Estimates from a network trained on simulations (not simulated directly).

Calculations on TmCsSiSe$_{4}$ (P2$_{1}$2$_{1}$2$_{1}$, no. 19) with ML-r2SCAN+rVV10 and r2SCAN yield an ω$_{LO}$,max of 467 cm-1. Calculations on SbOF$_{3}$ (P4$_{2}$/mnm, no. 136) with ML-r2SCAN and r2SCAN+rVV10 yield an ω$_{LO}$,max of 878 cm-1. Calculations on BaLaLiTeS2 (#63) with ML-r2SCAN+rVV10 and r2SCAN yield an ω$_{LO}$,max of 386 cm-1. With ML-DFT-r2SCAN, we obtain for Bi$_{2}$ZnO$_{4}$ (Cmcm, no. 63) an ω$_{LO}$,max of 611 cm-1.